Rough figures, taken from calculations and perturbed at random

Calculations on N substituting for O directly beside substitutional N on the O site in alpha-quartz SiO2 with approximate HSE06 (remark: the host may rearrange around N_O–N_O(+3); N_O–N_O(+3) may not be converged; the host may rearrange around N_O–N_O(+2)) yield a transition level above valence band (+3/+2) of -0.05 eV.